Si2InP in R3m by ML-r2SCAN+rVV10 -> formation energy -0.1 eV atom⁻¹
Be on α-Ga2O3(0001) by ML-r2SCAN with HSE06 band edges (remark: this method failed a lab check) -> E_c − E_F at the interface -0.2 eV